Surrogate-model predictions

With ML-predicted HSE06, we obtain for silver on the zirconium site neighboring nitrogen on the oxygen site in monoclinic ZrO₂ [P2₁/c] (remark: shallow levels aren't counted) a (2+/1+) double donor level above the valence band of 1.64 eV.
With surrogate HSE06, we obtain for Zn on C's site next to a vacancy of C in C [Fd-3m] (remark: shallow levels aren't counted) a (3−/4−) transition level above the valence band of 5.19 eV.
Calculations on P on C's site next to Se on Si's site in 4H-SiC [P63mc] with surrogate HSE06 (remark: shallow levels aren't counted) yield a (3+/2+) triple donor level above the valence band of 1.07 eV.
Calculations on phosphorus on the hafnium site neighboring the vanadium interstitial in m-HfO₂ with estimated HSE06 (remark: shallow levels aren't counted) yield a (2−/3−) triple acceptor level above the valence band of 5.23 eV.
With estimated HSE06, we obtain for hafnium on the gallium site neighboring a gallium self-interstitial in GaN (remark: shallow levels aren't counted) a (2+/0) transition level above the valence band of 2.83 eV.
With ML-HSE06, we obtain for zinc on the aluminum site neighboring the nickel interstitial in AlN (remark: shallow levels aren't counted) a (1+/0) donor level above the valence band of 1.84 eV.
Calculations on fluorine on the oxygen site neighboring the chromium interstitial in alpha-quartz SiO₂ with estimated HSE06 (remark: shallow levels aren't counted) yield a (1+/0) donor level above the valence band of 4.99 eV.
With ML-estimated HSE06, we obtain for cadmium on the silicon site neighboring titanium on the hafnium site in hafnon (HfSiO₄) (remark: shallow levels aren't counted) a (1+/0) donor level above the valence band of 0.51 eV.
Calculations on sodium on the silicon site neighboring a nitrogen monovacancy in beta-Si₃N₄ with estimated HSE06 (remark: shallow levels aren't counted) yield a (0/2−) transition level above the valence band of 1.91 eV.
Calculations on copper on the aluminum site neighboring fluorine on the oxygen site in theta-Al₂O₃ [C2/m] with ML-HSE06 (remark: shallow levels aren't counted) yield a (0/1−) acceptor level above the valence band of 2.94 eV.
With ML-estimated HSE06, we obtain for K on La's site next to interstitial Fe in hexagonal La2O3 [P-3m1] (remark: shallow levels aren't counted) a (2+/1+) double donor level above the valence band of 1.08 eV.
With ML-HSE06, we obtain for germanium on the magnesium site neighboring nitrogen on the oxygen site in MgO (remark: shallow levels aren't counted) a (1+/1−) transition level above the valence band of 5.03 eV.
With surrogate HSE06, we obtain for lithium on the zirconium site neighboring yttrium on the zirconium site in ZrSiO₄ [I4₁/amd] (remark: shallow levels aren't counted) a (1−/2−) double acceptor level above the valence band of 1.3 eV.